TiN(110)/monolayer ZrNCl contact
functional: ML-r²SCAN+rVV10 with HSE06 band edges
remark: this method failed a lab check
n-type SBH: -0.17 eV

Mo(111)/monolayer GeSe contact
functional: ML-r²SCAN+rVV10 with HSE06 band edges
remark: this method failed a lab check
n-type SBH: 1.04 eV

monolayer BiOI on Tl(0001)
functional: ML-r²SCAN+rVV10 with HSE06 band edges
remark: this method failed a lab check
n-type SBH: -0.57 eV

Fe(100)/monolayer MoSSe (S side down) contact
functional: ML-r²SCAN+rVV10 with HSE06 band edges
remark: this method failed a lab check
n-type SBH: 0.54 eV

monolayer MoSSe (S side down) on As(01-12)
functional: ML-r²SCAN+rVV10 with HSE06 band edges
remark: this method failed a lab check
n-type SBH: 0.28 eV

monolayer Sb2Te3 on Pt3Sn(111)
functional: ML-r²SCAN+rVV10 with HSE06 band edges
remark: this method failed a lab check
n-type SBH: -0.02 eV

RuAl(110)/monolayer MoSe₂ contact
functional: ML-r²SCAN+rVV10 with HSE06 band edges
remark: this method failed a lab check
n-type SBH: 0.82 eV

PdBi₂/monolayer SnSe₂ contact
functional: ML-r²SCAN+rVV10 with HSE06 band edges
remark: this method failed a lab check
n-type SBH: 0.08 eV

Ca₂N/monolayer TiS₃ contact
functional: ML-r²SCAN+rVV10 with HSE06 band edges
remark: this method failed a lab check
n-type SBH: 0.13 eV

VN(100)/monolayer ZrNCl contact
functional: ML-r²SCAN+rVV10 with HSE06 band edges
remark: this method failed a lab check
n-type SBH: 0.09 eV

monolayer SnSe on Ir(111)
functional: ML-r²SCAN+rVV10 with HSE06 band edges
remark: this method failed a lab check
n-type SBH: 0.77 eV

AuAl₂(111)/monolayer MoSi₂N₄ contact
functional: ML-r²SCAN+rVV10 with HSE06 band edges
remark: this method failed a lab check
n-type SBH: 0.35 eV

monolayer TiS3 on Ti2CCl2
functional: ML-r²SCAN+rVV10 with HSE06 band edges
remark: this method failed a lab check
n-type SBH: 0.33 eV

Os(10-10)/monolayer WSSe (Se side down) contact
functional: ML-r²SCAN+rVV10 with HSE06 band edges
remark: this method failed a lab check
n-type SBH: 1.01 eV

Ga(010)/monolayer ZrNCl contact
functional: ML-r²SCAN+rVV10 with HSE06 band edges
remark: this method failed a lab check
n-type SBH: 0.23 eV

Sn(100)/monolayer ZrSe₃ contact
functional: ML-r²SCAN+rVV10 with HSE06 band edges
remark: this method failed a lab check
n-type SBH: 0.41 eV

Ca₂N/monolayer SnSe₂ contact
functional: ML-r²SCAN+rVV10 with HSE06 band edges
remark: this method failed a lab check
n-type SBH: 0.00 eV

Ir(111)/monolayer SnSe₂ contact
functional: ML-r²SCAN+rVV10 with HSE06 band edges
remark: this method failed a lab check
n-type SBH: 0.11 eV

TaC(100)/monolayer Sb₂Te₃ contact
functional: ML-r²SCAN+rVV10 with HSE06 band edges
remark: this method failed a lab check
n-type SBH: -0.39 eV

Au(110)/monolayer PdS₂ contact
functional: ML-r²SCAN+rVV10 with HSE06 band edges
remark: this method failed a lab check
n-type SBH: 0.51 eV

PtTe/monolayer BiOI contact
functional: ML-r²SCAN+rVV10 with HSE06 band edges
remark: this method failed a lab check
n-type SBH: -0.03 eV

Mo(110)/monolayer MoSSe (S side down) contact
functional: ML-r²SCAN+rVV10 with HSE06 band edges
remark: this method failed a lab check
n-type SBH: 0.65 eV

monolayer MoSi2N4 on Bi(0001)
functional: ML-r²SCAN+rVV10 with HSE06 band edges
remark: this method failed a lab check
n-type SBH: 0.30 eV

Mo(110)/monolayer WSSe (Se side down) contact
functional: ML-r²SCAN+rVV10 with HSE06 band edges
remark: this method failed a lab check
n-type SBH: 0.89 eV